Machine-learning estimates, not calculations

crystal  functional  remark  work of separation [J/m²]
tetragonal ZrSiS(001)/cubic Ir2P(111) stack  surrogate r2SCAN+rVV10  -  1.59
rhombohedral RbLaSe2(0001)/rhombohedral Sr2NI(10-14) stack  surrogate r2SCAN+rVV10  -  0.22
tetragonal ZnGa2Se4(100)/tetragonal AlInP2(001) [zincblende (100)] stack  surrogate r2SCAN+rVV10  -  0.38
Im-3m Na(110) on Pnma PdSi(101)  surrogate r2SCAN+rVV10  -  1.51
cubic TmIn3(111)/cubic Ni(111) stack  surrogate r2SCAN+rVV10  -  3.06
orthorhombic YSi(010)/cubic Au(110) stack  surrogate r2SCAN+rVV10  -  3.16
tetragonal VNi3(001)/hexagonal NbSi2(0001) stack  surrogate r2SCAN+rVV10  -  4.95
monoclinic Co2Al9(001)/cubic VRh3(100) stack  surrogate r2SCAN+rVV10  -  6
tetragonal Cu2CdGeSe4(001)/hexagonal MgMoN2(10-12) stack  surrogate r2SCAN+rVV10  -  0.57
Pt(001) on LiF(110) (rock salt structure)  surrogate r2SCAN+rVV10  this method failed a lab check: a work of adhesion's change between two substrates  0.6
Pm-3n Cr3Si(111) on P6/mmm YGa2(0001)  surrogate r2SCAN+rVV10  -  3.36
hexagonal HfB2(0001)/orthorhombic BaCO3(001) stack  surrogate r2SCAN+rVV10  this method failed a lab check: work of separation  0.94
hexagonal ZrTe(10-11)/hexagonal NiSb(0001) stack  surrogate r2SCAN+rVV10  -  3.06
R-3m Sb(0001) on Pm-3m LaCd(100)  surrogate r2SCAN+rVV10  -  1.99
P63/mmc Hf(10-11) on C2/m Hf2Te(001)  surrogate r2SCAN+rVV10  -  2.34
cubic Li2Se(110)/orthorhombic LiB3O5(100) stack  surrogate r2SCAN+rVV10  -  0.73